Q: What does ML-r2SCAN+U give for monoclinic PuAs5O10 (C2/m)?
A: The effective mass of a hole (m*h) is 24 m₀.

Q: What does ML-r2SCAN give for the (001) face of orthorhombic intermetallic Pt4ZnAg (Pmmn)?
A: The hydrogen adsorption energy calculated with the r²SCAN functional is -0.5 eV.

Q: What does ML-r2SCAN give for Al2Ga (P31)?
A: The bulk modulus B is 79 GPa.

Task: estimate the ML-r2SCAN with HSE06 band edges result for antisite Zn on the S sublattice in orthorhombic Ba2ZnS3 (barium zinc sulfide) (Pnma) (remark: further charges may be stable).
Answer: E(0/+1) - E_VBM 1.9 eV

Q: What does ML-r2SCAN give for AcAu5 (P6/mmm)?
A: The plasma frequency is 5.4 eV.

Task: estimate the ML-r2SCAN result for monoclinic Mg2Zr15C9N8 (P2/m).
Answer: ΔHf -1.4 eV/atom

Task: estimate the ML-r2SCAN result for monoclinic Ba5SrGaSnH11 (Cc).
Answer: CBM effective mass 1.1 m₀

Task: estimate the ML-r2SCAN+rVV10 with HSE06 band edges result for CdBr2(0001) grown on Bi2Te3(0001).
Answer: ΔEv (CdBr2 relative to Bi2Te3) -2.5 eV

Task: estimate the ML-r2SCAN result for Mo3Ge on a 4H-SiC(0001) substrate.
Answer: interfacial energy γ 2.1 J/m2

Task: estimate the ML-PBEsol result for the (10-11) surface of Mo2Tc2C3 (P63/mmc).
Answer: E_vac − EF 4.9 eV

Task: estimate the ML-r2SCAN+rVV10 with HSE06 band edges result for CaCl2(100) covered by DyH2(111) (remark: this method failed a lab check; 4f levels left out).
Answer: φBn 1.7 eV

Task: estimate the ML-r2SCAN result for Cu2CdSiSeO3 (Cm).
Answer: ε(0) 11

Task: estimate the ML-r2SCAN result for orthorhombic Lu5AsS4 (Immm).
Answer: estimated energy gap 0.0 eV

Task: estimate the ML-HSE06 result for Y3Sn2Cl3O4F2 (P1).
Answer: optical permittivity ε_opt 3.8

Q: What does ML-r2SCAN with HSE06 band edges give for Ni2P on an AlGaSb2(001) substrate (remark: this method failed a lab check)?
A: The φBn is 0.5 eV.

Q: What does ML-r2SCAN+rVV10 give for B-terminated MoB2(0001) (rhombohedral MoB2 structure) with a Cu3Au(111) overlayer (remark: this method failed a lab check)?
A: The interfacial cleavage energy is 2.9 J/m2.

Q: What does ML-r2SCAN give for the (100) face of orthorhombic Ca2TaN3 (calcium tantalum nitride) (Cmc2_1)?
A: The ionization potential is 3.1 eV.

Task: estimate the ML-HSE06 result for trigonal Mg3SiW6O23 (P3m1).
Answer: estimated energy gap 4.5 eV

Q: What does ML-r2SCAN give for HfSi on an α-Ga2O3(0001) substrate?
A: The interfacial energy γ is -2.9 J/m2.

Task: estimate the ML-r2SCAN result for orthorhombic intermetallic Ca12V12Rh34Au17 (Fmmm).
Answer: estimated energy gap 0.0 eV

Task: estimate the ML-r2SCAN+rVV10 result for amorphous HfO2-doped Nb2O5 (9.5 mol% HfO2) (remark: a learned potential made the glass).
Answer: mass density ρm 4.3 g/cc

Task: estimate the ML-r2SCAN+rVV10 result for orthorhombic RbTbZnTe3 (rubidium terbium zinc telluride) (Cmcm) (remark: without LO-TO splitting).
Answer: maximum zone-center phonon frequency (no LO-TO splitting) 186 cm⁻¹

Task: estimate the ML-r2SCAN+rVV10 result for the RbErO2(0001)/CuGaTe2(110) interface (remark: this method failed a lab check).
Answer: work of separation (WoS) 0.3 J/m2

Q: What does ML-r2SCAN give for an Ir3Al electrode on SiO2 (remark: a learned potential made the glass)?
A: The unrelaxed work of separation is 0.9 J/m2.